Machine-learning estimates, not calculations

We ran surrogate DFT-HSE06 on Ge on Zr's site next to W on Zr's site in monoclinic ZrO2 (P21/c) (remark: shallow levels aren't counted) and found that its transition level above valence band (+3/+2) is 0.16 eV.

When a complex of N at an interstitial site and Si on the O site (N$_{i}$–Si$_{O}$) in anatase TiO$_2$ (I4$_1$/amd, No. 141) is calculated with ML-DFT-HSE06 (remark: shallow levels aren't counted), the transition level above valence band (+8/+7) is 1.28 eV.

When Y migration by the interstitial mechanism in In2O3 (Ia-3) (bixbyite, charge +3) is calculated with surrogate DFT-r2SCAN, the migration barrier is 1.71 eV.

When a complex of La on the Sn site and Cl on the O site (LaSn–ClO) in rutile SnO$_2$ is calculated with ML-estimated DFT-HSE06 (remark: shallow levels aren't counted), the transition level above valence band (+3/+1) is 0.27 eV.

We ran estimated DFT-HSE06 on interstitial Li next to interstitial N in diamond cubic Si (Fd-3m) and found that its binding energy (positive if they attract) (Li_i(+1) + N_i(-1) → Li_i–N_i(0)) is 1.37 eV.

When a complex of S on the C site and Mg on the Si site (SC–MgSi) in 4H-SiC is calculated with surrogate DFT-HSE06, the binding energy (positive if they attract) (Mg_Si(-2) + S_C(+2) → Mg_Si–S_C(0)) is 2.67 eV.

When vacancy-assisted diffusion of substitutional C on Co sites in hexagonal Co (P6$_3$/mmc, No. 194) (hcp) is calculated with ML-estimated DFT-r2SCAN, the migration barrier is 0.97 eV.

When As migration by the vacancy mechanism in MgO (Fm-3m) (rock-salt, on Mg's site, paired with a vacancy of Mg, charge +1) is calculated with ML-DFT-HSE06, the migration barrier is 3.14 eV.

When a complex of Cd on the Ga site and Ag on the Ga site (CdGa–AgGa) in GaAs is calculated with ML-estimated DFT-HSE06, the binding energy (positive if they attract) (Ag_Ga(-2) + Cd_Ga(-1) → Ag_Ga–Cd_Ga(-3)) is -0.58 eV.

We ran ML-estimated DFT-HSE06 on a complex of Ta on the Ga site and Mg on the Ga site (TaGa–MgGa) in GaN and found that its binding energy (positive if they attract) (Fermi level at the conduction band's bottom) is 0.4 eV.

When a complex of Sc on the Mo site and B on the Mo site (ScMo–BMo) in 2H-MoS$_2$ is calculated with estimated DFT-HSE06, the binding energy (positive if they attract) (B_Mo(0) + Sc_Mo(-1) → B_Mo–Sc_Mo(-1)) is 0.81 eV.

We ran estimated DFT-HSE06 on a complex of Cu at an interstitial site and Al on the Hf site (Cu$_{i}$–Al$_{Hf}$) in monoclinic HfO$_2$ and found that its binding energy (positive if they attract) (Fermi level at the host's own trapped hole's level) is 0.65 eV.

We ran estimated DFT-r2SCAN on migration of the Pt interstitial in hexagonal Si$_3$N$_4$ (P6$_3$/m, No. 176) (β-phase, charge state +1) and found that its migration barrier is 0.43 eV.

We ran estimated DFT-HSE06 on a complex of Sc on the Zr site and F on the O site (ScZr–FO) in monoclinic ordered Hf$_{0.5}$Zr$_{0.5}$O$_2$ (Pc, No. 7) (ordered alloy phase) and found that its binding energy (positive if they attract) (between neutral defects) is 4.97 eV.

When a complex of C at an interstitial site and Sn on the Al site (C$_{i}$–Sn$_{Al}$) in corundum (Al$_2$O$_3$) is calculated with estimated DFT-HSE06, the binding energy (positive if they attract) (Sn_Al(+1) + C_i(+1) → Sn_Al–C_i(+2)) is -0.24 eV.

We ran ML-estimated DFT-HSE06 on a complex of Cr at an interstitial site and interstitial C (Cr$_{i}$–C$_{i}$) in diamond (C) (remark: shallow levels aren't counted) and found that its transition level above valence band (+2/+1) is 0.77 eV.

When Zr on Si's site next to interstitial N in HfSiO4 (I41/amd) is calculated with estimated DFT-HSE06 (remark: shallow levels aren't counted), the transition level above valence band (0/-1) is 3.05 eV.

We ran ML-estimated DFT-HSE06 on a complex of P on the Be site and Ba on the Be site (PBe–BaBe) in wurtzite BeO (P6$_3$mc, No. 186) and found that its binding energy (positive if they attract) (Ba_Be(0) + P_Be(+1) → Ba_Be–P_Be(+1)) is 0.49 eV.

We ran ML-estimated DFT-HSE06 on a complex of Se on the O site and La on the Zn site (SeO–LaZn) in monoclinic InGaZnO$_4$ (P2/m, No. 10) (ordered alloy phase) (remark: shallow levels aren't counted) and found that its transition level above valence band (+3/+2) is 0.57 eV.

We ran ML-DFT-HSE06 on a complex of F at an interstitial site and Cu at an interstitial site (F$_{i}$–Cu$_{i}$) in quartz (SiO$_2$) (P3$_2$21, No. 154) and found that its binding energy (positive if they attract) (Cu_i(+1) + F_i(0) → Cu_i–F_i(+1)) is 1.93 eV.

We ran ML-DFT-HSE06 on a complex of vanadium at an interstitial site and S on the Sb site in GaSb and found that its binding energy (positive if they attract) (Fermi level at mid-gap) is 0.16 eV.

We ran ML-DFT-HSE06 on I on O's site next to Zn on Sr's site in tetragonal SrTiO3 (I4/mcm) and found that its binding energy (positive if they attract) (Fermi level at the host's own trapped hole's level) is 0.98 eV.

When a complex of Li on the La site and C on the La site (LiLa–CLa) in hexagonal La$_2$O$_3$ (P$\bar{3}$m1, No. 164) is calculated with ML-predicted DFT-HSE06, the binding energy (positive if they attract) (C_La(+1) + Li_La(0) → C_La–Li_La(+1)) is 1.01 eV.

When migration of the Ti interstitial in AlN (charge state +1) is calculated with ML-estimated DFT-HSE06, the migration barrier is 2.08 eV.

We ran ML-estimated DFT-r2SCAN on migration of the Zr interstitial in CdTe (charge state +2) and found that its migration barrier is 1.17 eV.

When Si on In's site next to interstitial Li in CuAu-I ordered InGaAs2 (P-4m2) (an ordered alloy) is calculated with estimated DFT-HSE06, the binding energy (positive if they attract) (Si_In(+1) + Li_i(+1) → Si_In–Li_i(+2)) is -0.4 eV.

When a complex of a P antisite on the In site and Mo on the In site (PIn–MoIn) in InP is calculated with ML-estimated DFT-HSE06, the binding energy (positive if they attract) (Mo_In(+1) + P_In(+2) → Mo_In–P_In(+3)) is -0.26 eV.

We ran ML-estimated DFT-HSE06 on a complex of Ru on a lattice site and N on a lattice site (RuGe–NGe) in Ge (remark: shallow levels aren't counted) and found that its transition level above valence band (+1/-1) is 0.62 eV.

When a complex of H at an interstitial site and W on the Al site (H$_{i}$–W$_{Al}$) in rhombohedral LaAlO$_3$ is calculated with ML-DFT-HSE06, the binding energy (positive if they attract) (between neutral defects) is 2.22 eV.

When a complex of Sn on the Ge site and Ba on the Ge site (SnGe–BaGe) in rutile GeO$_2$ is calculated with ML-estimated DFT-HSE06, the binding energy (positive if they attract) (between neutral defects) is 0.18 eV.

We ran estimated DFT-HSE06 on a complex of Y on the Ga site and Sn on the Ga site (YGa–SnGa) in monoclinic Ga$_2$O$_3$ and found that its binding energy (positive if they attract) (Fermi level at mid-gap) is -0.03 eV.

When a complex of O on the P site and Cl on the P site (OP–ClP) in GaP is calculated with ML-predicted DFT-HSE06, the binding energy (positive if they attract) (Fermi level at mid-gap) is 0.76 eV.